| compound | space group | case | functional | ionization potential [eV] |
|---|---|---|---|---|
| monoclinic NaPS$_{4}$Sr (10$\bar{1}$) | No. 11 | from the bulk band edges | ML-r²SCAN+rVV10 | 5.10 |